# Estimates from a network trained on simulations for possibly hypothetical materials (not calculations)

When monoclinic TiNb$_2$O$_6$ (space group C2/m, No. 12) is calculated with ML-r²SCAN+rVV10, the ω$_p$,max is 3.0 eV.